Estimates, from a fitted model

For each compound: ML-estimated formation energy [eV per atom]; ML-estimated atomic volume [Å³]
PuVO4 | -3.08, 14.23
NpPt2 | -0.88, 18.71
PuU3Pt3 | -0.74, 22.4
K4O10SiU2 | -2.96, 16.34
Ce2Th | -0.07, 32.7
U2CH4O10 | -2.14, 12.87
Th2O3 | -3.73, 15.88
Ge2Np | -0.46, 20.5
ThSeO5 | -2.29, 14.96
Cl3Ho3O7Rb2U | -3.21, 19.55
O3PuSr | -3.45, 15.48
Ge2Th | -0.62, 22.9
ThO3 | -3.19, 13.57
NpSiO4 | -3.38, 12.43
Er2Np | -0.05, 28.4